According to ML-r2SCAN, triclinic Ca2V2O7 (P-1) has a mean phonon frequency of 384 cm-1.
At the ML-r2SCAN level, monoclinic KHPO3F (P2_1) shows a mean phonon frequency of 586 cm-1.
According to ML-r²SCAN+rVV10, monoclinic Na4CdP2 (C2) has a mean phonon frequency of 159 cm-1.
According to ML-r²SCAN+rVV10, monoclinic Y4Ge4C3N (C2/m) has a mean phonon frequency of 288 cm-1.
According to ML-r2SCAN, Ba12GeSb4Ru3 (Pm-3m) has a mean phonon frequency of 79 cm-1.
According to ML-r2SCAN, rhombohedral Hf5Cu2C3 (R-3m) has a mean phonon frequency of 252 cm-1.
At the ML-r2SCAN level, orthorhombic BaIrSn2 (Cmcm) shows a mean phonon frequency of 104 cm-1.
According to ML-r2SCAN, ScCo4B4 (P42/nmc) has a mean phonon frequency of 369 cm-1.
At the ML-r2SCAN level, tetragonal NdBi2O4F (P4/mmm) shows a mean phonon frequency of 253 cm-1.
According to ML-r2SCAN, Ti10Cu10Pt3 (P-3) has a mean phonon frequency of 172 cm-1.
At the ML-r²SCAN+rVV10 level, monoclinic Ag5Au7 (C2/m) shows a mean phonon frequency of 94 cm-1.
According to ML-r2SCAN, monoclinic CaOs2B2 (C2/m) has a mean phonon frequency of 311 cm-1.
According to ML-r2SCAN, hexagonal perovskite Ba5Ta4O15 has a mean phonon frequency of 308 cm-1.
At the ML-r2SCAN level, monoclinic Ca3P3N7 (P2/c) shows a mean phonon frequency of 497 cm-1.
At the ML-r²SCAN+rVV10 level, orthorhombic Ti2Ni3As6 (Cmce) shows a mean phonon frequency of 185 cm-1.
At the ML-r²SCAN+rVV10 level, monoclinic C2H3LiS3 (P2_1/c) shows a mean phonon frequency of 795 cm-1.
According to ML-r2SCAN, orthorhombic Ga2Mn2Ti2O9 (Pbam) has a mean phonon frequency of 364 cm-1.
According to ML-r²SCAN+rVV10, monoclinic ordered Si3Te1.5Se4.5Pb (P2_1/c) has a mean phonon frequency of 183 cm-1.
According to ML-r²SCAN+rVV10, tetragonal F2PdTe2S4 (P4/n) has a mean phonon frequency of 207 cm-1.
According to ML-r2SCAN, monoclinic Sr2B2O5 (P2_1/c) has a mean phonon frequency of 497 cm-1.
At the ML-r2SCAN level, orthorhombic Li2Zn3S4 (Ibam) shows a mean phonon frequency of 229 cm-1.
According to ML-r2SCAN, NaYCaWO6 (P21) has a mean phonon frequency of 337 cm-1.
According to ML-r²SCAN+rVV10, rhombohedral Sc3In3MgZn8 (R-3m) has a mean phonon frequency of 142 cm-1.
According to ML-r2SCAN, rhombohedral Rb8SiO6 (R-3) has a mean phonon frequency of 217 cm-1.